Surrogate-model predictions

* bcc W(110)/fergusonite GdNbO4(010) interface: ML-estimated r²SCAN+rVV10 (remark: this method failed a lab check: work of separation) ideal work of separation 1.6 J/m2
* Fm-3m Al(111) on Imma BaAg2(011): ML-estimated r²SCAN+rVV10 ideal work of separation 1.33 J/m2
* orthorhombic W2C(111)/trigonal Hf2N2S(01-11) interface: ML-estimated r²SCAN+rVV10 (remark: this method failed a lab check: work of separation) ideal work of separation 2.22 J/m2
* tetragonal PaAs2(001)/hexagonal InGaO3(0001) interface: ML-estimated r²SCAN+rVV10 (remark: this method failed a lab check: work of separation) ideal work of separation 1.85 J/m2
* cubic V3Sb(110)/trigonal SiO2(01-11) interface: ML-estimated r²SCAN+rVV10 (remark: this method failed a lab check: work of separation) ideal work of separation 2.87 J/m2
* Cmcm ScGe(001) on Pnnm FeP2(001): ML-estimated r²SCAN+rVV10 (remark: this method failed a lab check: work of separation) ideal work of separation 2.69 J/m2
* cubic PtAl(111)/cubic Ge(111) interface: ML-estimated r²SCAN+rVV10 (remark: this method failed a lab check: work of separation) ideal work of separation 2.83 J/m2
* spinel ZnAl2S4(110)/tetragonal PtS(101) interface: ML-estimated r²SCAN+rVV10 ideal work of separation 1.1 J/m2
* cubic LaMg(111)/bcc Li(111) interface: ML-estimated r²SCAN+rVV10 ideal work of separation 1.28 J/m2
* tetragonal Bi2O2Te(103)/cubic NaBr(110) interface: ML-estimated r²SCAN+rVV10 ideal work of separation 0.38 J/m2
* Os(0001) on Ga2O3(0001) (corundum structure): ML-estimated r²SCAN+rVV10 (remark: this method failed a lab check: a work of adhesion's change between two substrates) ideal work of separation 1.36 J/m2
* β-Mo2N(101)/orthorhombic Cu3Sn(021) interface: ML-estimated r²SCAN+rVV10 ideal work of separation 4.05 J/m2
* Pm-3m CsBr(110) on Cc Cu2SiS3(010): ML-estimated r²SCAN+rVV10 ideal work of separation 0.33 J/m2
* cubic CrN(100)/hexagonal Al5C3N(0001) interface: ML-estimated r²SCAN+rVV10 ideal work of separation 1.86 J/m2
* cubic Li2S(111)/trigonal La2O3(01-11) interface: ML-estimated r²SCAN+rVV10 ideal work of separation 0.93 J/m2
* L12 HfIr3(110)/cubic ScAuSn(110) interface: ML-estimated r²SCAN+rVV10 (remark: this method failed a lab check: work of separation) ideal work of separation 4.03 J/m2